Surrogate-model predictions

ML-predicted HSE06 predicts that S on Ge's site next to interstitial Li in diamond-cubic Ge in Fd-3m has a binding energy of the complex for S_Ge⁰ + Liᵢ⁺ -> (S_Ge–Liᵢ)⁺ (positive = bound) of 0.61 eV.

surrogate HSE06 gives a vacancy of S next to interstitial Cu in 2H-MoS2 in P63/mmc a binding energy of the complex for V_S⁻ + Cuᵢ⁺ -> (V_S–Cuᵢ)⁰ (positive = bound) of 1.44 eV.